# Learned estimates of DFT results for real and hypothetical materials

BiAsP (P2₁), at a temperature of 300 K | ML-r2SCAN+rVV10 | isotopically pure lattice thermal conductivity 4.2 W/(m·K)